Surrogate-model predictions

formula  space group  case  theory  remark  result
hexagonal La2O3  P-3m1  first-neighbour pair formed by interstitial K and one S atom in place of a host O atom  ML-estimated HSE06  shallow levels aren't counted  +5/+3 thermodynamic level (from VBM) 1.34 eV
Hf0.5Zr0.5O2 in hafnia's polar orthorhombic form, with Hf and Zr in alternate (001) planes  -  nearest-neighbour pair of Re occupying one Hf site and substitutional P on the O site  ML-estimated HSE06  shallow levels aren't counted  E(+1/0) − E_VBM 3.11 eV
c-In2O3  -  Mo on the In site next to Na on the In site  ML-HSE06  shallow levels aren't counted  thermodynamic charge transition level (+2/+1) from the valence band 0.15 eV
fluorite CaF2  -  first-neighbour pair formed by Ga substituting for F and the Si_F substitutional defect  estimated HSE06  shallow levels aren't counted  position of the -2/-3 level above the VBM 7.79 eV
crystalline InGaZnO4, with Ga and Zn ordered in rows  -  Li substituting for Ga beside a Ca_In substitution  surrogate HSE06  shallow levels aren't counted  transition level for 0/-1 relative to the VBM 0.87 eV
monoclinic ZrO2  -  nearest-neighbour configuration of substitutional S on the O site and Sr occupying one Zr site  ML-predicted HSE06  shallow levels aren't counted  ε(+2/0) referenced to the valence band edge 1.89 eV
zinc-blende GaAs  -  F interstitial paired with one As atom in place of a host Ga atom at nearest-neighbour distance  ML-estimated HSE06  shallow levels aren't counted  ε(0/-1) referenced to the valence band edge 0.99 eV
m-HfO2  -  first-neighbour pair formed by Ta on the Hf sublattice and W substituting for Hf  ML-predicted HSE06  shallow levels aren't counted  ε(-1/-2) referenced to the valence band edge 5.34 eV
wurtzite AlN  P63mc  complex of La replacing an Al atom and a Li_i interstitial  ML-estimated HSE06  shallow levels aren't counted  transition level above valence band (+2/+1) 0.16 eV
h-BN  -  substitutional lutetium on the boron sublattice next to substitutional molybdenum on the boron sublattice  ML-HSE06  shallow levels aren't counted  transition level above valence band (+2/+1) 1.3 eV
4H-SiC  P63mc  one Sb atom in place of a host Si atom immediately neighbouring substitutional Cl on the C site  surrogate HSE06  shallow levels aren't counted  transition level for +2/+1 relative to the VBM 2.18 eV
zinc-blende ZnSe  -  Si on Se's site next to Sn on Zn's site  estimated HSE06  shallow levels aren't counted  energy of the +1/0 transition above the valence band top 0.66 eV